Surrogate-model predictions

At the estimated HSE06 level, C on Ga's site next to Ta on Ga's site in zinc-blende GaAs (F-43m) (remark: shallow levels aren't counted) shows a +3/+2 thermodynamic level (from VBM) of 0.31 eV.